Machine-learned estimates follow: all values approximate what the named method would give, and none is a calculation or measurement. Some random noise has been added.

For Bi on W's site next to Hf on W's site in 2H-WS2 (P63/mmc), the binding energy Eb (energy released on pairing) for neutral defects at the ML-predicted hybrid DFT (HSE06) level of theory is about 0.60 eV.
The total complex binding energy (summed formation energies of the neutral constituents minus that of the neutral cluster) that ML-predicted hybrid DFT (HSE06) assigns to a vacant site bordered by three S and one C in substitutional positions in diamond cubic Si is about 8.9 eV.
Property: work of adhesion (energy per area to part the interface into relaxed surfaces, leaving the impurity where the energy is lower); system: Ga (010)/polar orthorhombic hafnia-type ZrO2 (110) with 10.8 atoms/nm² of oxygen between film and substrate (remark: not checked against measurements); ML-predicted DFT (r2SCAN) value: about 1.9 J/m^2.
For the carbon-indium pair (C_{i}–In_{Sn}) in α-OSn (No. 129), we find the ML-predicted hybrid DFT (HSE06) complex binding energy (neutral pair from neutral constituents, positive = bound) to be about 1.3 eV.
Evaluating the E_bind for neutral pair from neutral constituents (positive means attraction) for Te on the As site next to Sc in an interstitial position (Te_{As}–Sc_{i}) in AlAs (aluminum arsenide) with ML-predicted hybrid DFT (HSE06) gives -0.2 eV.
